## GaAlF6 (P312), F migration by the interstitial mechanism, charge: -1, path: the easiest
ML-HSE06 on a learned potential's paths results
migration energy barrier: 0.23 eV

## Tm3Cu3Bi4 (Ibam, #72), migration of the copper vacancy, path: the easiest
ML-HSE06 on a learned potential's paths results
migration energy barrier: 0.92 eV

## Na2Ti3O7 (P2_1/m, #11), migration of the sodium vacancy, ion charge: -1, path: the easiest
ML-r2SCAN on a learned potential's paths results
migration energy barrier: 0.66 eV

## ReGe7 (P-43m), Ge migration by the vacancy mechanism, path: the easiest
ML-r2SCAN on a learned potential's paths results
migration energy barrier: 0.49 eV